Surrogate-model predictions

{"compound": "film of WSi2(001) (I4/mmm) on BiOI(001) (P4/nmm)", "method": "ML-r2SCAN+rVV10", "remark": "this method failed a lab check: work of separation", "W_sep [J/m^2]": 0.32}
{"compound": "film of ThRh3(110) (Pm-3m) on CdGeAs2(101) (I-42d)", "method": "ML-r2SCAN+rVV10", "remark": "this method failed a lab check: work of separation", "W_sep [J/m^2]": 3.19}
{"compound": "Sr(111)/Si-ended V3Si(111) interface", "method": "ML-r2SCAN+rVV10", "remark": "this method has passed no lab check, and failed one on pairs that react", "W_sep [J/m^2]": 1.69}
{"compound": "W(110) on SnO2(110) (rutile structure)", "method": "ML-r2SCAN+rVV10", "remark": "this method failed a lab check: a work of adhesion's change between two substrates", "W_sep [J/m^2]": 2.48}